- hexagonal CdS(11$\bar{2}$0) with a LaSeF(0001) overlayer, coincidence cell 2: ML-r2SCAN+rVV10 with HSE06 band edges hole barrier from LaSeF into CdS 0.6 eV
- Ca$_3$AsN(110) with a trigonal SiO$_2$(10$\bar{1}$0) overlayer: ML-r2SCAN+rVV10 with HSE06 band edges hole barrier from SiO$_2$ into Ca$_3$AsN -4.9 eV
- P21/c LaTaO4(100) on Fm-3m MgS(100): ML-r2SCAN+rVV10 with HSE06 band edges hole barrier from LaTaO$_4$ into MgS -2.2 eV
- BaMgF$_4$(010) with a RuP$_2$(101) overlayer: ML-r2SCAN+rVV10 with HSE06 band edges hole barrier from RuP$_2$ into BaMgF$_4$ 5.2 eV
- TlBr(110) with a RbF(100) overlayer, coincidence cell 2: ML-r2SCAN+rVV10 with HSE06 band edges hole barrier from RbF into TlBr -2.8 eV
- MoSe$_2$(0001) with a Ba$_2$CaWO$_6$(110) overlayer, coincidence cell 2: ML-r2SCAN+rVV10 with HSE06 band edges hole barrier from Ba$_2$CaWO$_6$ into MoSe$_2$ -1.0 eV
- CaCO$_3$(10$\bar{1}$1) with a ZrS$_3$(001) overlayer: ML-r2SCAN+rVV10 with HSE06 band edges hole barrier from ZrS$_3$ into CaCO$_3$ 0.3 eV
- SrO(100) with a PbZrO$_3$(100) overlayer, coincidence cell 2: ML-r2SCAN+rVV10 with HSE06 band edges hole barrier from PbZrO$_3$ into SrO 0.3 eV
- Na$_2$PtO$_2$(010) with a CeO$_2$(111) overlayer, coincidence cell 2: ML-r2SCAN+rVV10 with HSE06 band edges hole barrier from CeO$_2$ into Na$_2$PtO$_2$ -1.9 eV
- RuP$_2$(101) with a SiGe(110) overlayer: ML-r2SCAN+rVV10 with HSE06 band edges hole barrier from SiGe into RuP$_2$ 0.4 eV
- R3m MoS2(0001) on R3m GeTe(11-20): ML-r2SCAN+rVV10 with HSE06 band edges hole barrier from MoS$_2$ into GeTe -0.8 eV
- Li$_2$AgSb(110) with a CdSiAs$_2$(101) overlayer: ML-r2SCAN+rVV10 with HSE06 band edges hole barrier from CdSiAs$_2$ into Li$_2$AgSb -1.2 eV
- monoclinic Ga$_2$O$_3$(100) with an ilmenite-type CaSnO$_3$(0001) overlayer: ML-r2SCAN+rVV10 with HSE06 band edges hole barrier from CaSnO$_3$ into Ga$_2$O$_3$ 0.8 eV
- ZnAs(010) with a BeSe(110) overlayer: ML-r2SCAN+rVV10 with HSE06 band edges hole barrier from BeSe into ZnAs -1.3 eV
- P4/nmm SnO(001) on Pa-3 PtP2(110), fit 2: ML-r2SCAN+rVV10 with HSE06 band edges hole barrier from SnO into PtP$_2$ 0.5 eV
- Ba$_2$ZnN$_2$(001) with a Na$_2$O(111) overlayer: ML-r2SCAN+rVV10 with HSE06 band edges hole barrier from Na$_2$O into Ba$_2$ZnN$_2$ -2.1 eV
- Aea2 Si2CN4(100) on Pm-3m SrTiO3(100): ML-r2SCAN+rVV10 with HSE06 band edges hole barrier from Si$_2$CN$_4$ into SrTiO$_3$ 0.8 eV
- ZnGeO$_3$(0001) with a NaBiO$_3$(0001) overlayer: ML-r2SCAN+rVV10 with HSE06 band edges hole barrier from NaBiO$_3$ into ZnGeO$_3$ -1.0 eV
- P63mc AlN(10-10) on F-43m CdS(110): ML-r2SCAN+rVV10 with HSE06 band edges hole barrier from AlN into CdS -0.8 eV
- BaO(100) with a Pr$_2$O$_2$Se(01$\bar{1}$1) overlayer: ML-r2SCAN+rVV10 with HSE06 band edges (remark: 4f levels left out) hole barrier from Pr$_2$O$_2$Se into BaO 0.9 eV
- R-3m NaYS2(10-14) on P4/nmm BaHBr(001): ML-r2SCAN+rVV10 with HSE06 band edges hole barrier from NaYS$_2$ into BaHBr 0.2 eV
- As$_2$O$_5$(100) with a monoclinic Ga$_2$O$_3$(100) overlayer: ML-r2SCAN+rVV10 with HSE06 band edges hole barrier from Ga$_2$O$_3$ into As$_2$O$_5$ 0.9 eV
- CrN(100) with a CdZnTe$_2$(100) [zincblende (110)] overlayer: ML-r2SCAN+rVV10 with HSE06 band edges hole barrier from CdZnTe$_2$ into CrN 0.0 eV
- cubic LaAlO$_3$(110) with a CaS(100) overlayer: ML-r2SCAN+rVV10 with HSE06 band edges hole barrier from CaS into LaAlO$_3$ 1.9 eV